Machine-learning estimates for possibly hypothetical materials (not simulated directly).

formula & space group & case & theory & energy of formation [eV] \\
\hline
Zr$_{5}$Ga$_{3}$ intermetallic & P6$_{3}$/mcm & neutral Zr vacancy defect (Vac$_{\mathrm{Zr}}$), under zirconium-rich conditions & ML-r²SCAN & 2.76 \\
Ga1 Pd11 Sb2 Sc6 & Im-3m & neutral Ga vacancy defect (Vac$_{\mathrm{Ga}}$), under gallium-rich conditions & ML-r²SCAN & 1.97 \\
Ge3 K1 Sb1 Te5 & R3m & neutral Te vacancy defect (Vac$_{\mathrm{Te}}$), under tellurium-rich conditions & ML-r2SCAN+rVV10 & 1.63 \\
BaLa$_{2}$Au$_{6}$ intermetallic & P6/mmm & neutral La vacancy defect (Vac$_{\mathrm{La}}$), under lanthanum-rich conditions & ML-r²SCAN & 3.36 \\
copper oxide (Cu$_{5}$O$_{6}$) & C2/m & neutral O vacancy defect (Vac$_{\mathrm{O}}$), under oxygen-rich conditions & ML-r²SCAN & 1.52 \\
CaAl intermetallic & Cmcm & neutral Ca vacancy defect (Vac$_{\mathrm{Ca}}$), under calcium-rich conditions & ML-r²SCAN & 1.94 \\
O3 Se1 Sn4 & R3m & neutral Sn vacancy defect (Vac$_{\mathrm{Sn}}$), under tin-rich conditions & ML-r2SCAN+rVV10 & 1.48 \\
Hf$_{2}$Pt$_{9}$Al intermetallic & P4/mmm & neutral Hf vacancy defect (Vac$_{\mathrm{Hf}}$), under hafnium-rich conditions & ML-r²SCAN & 5.12 \\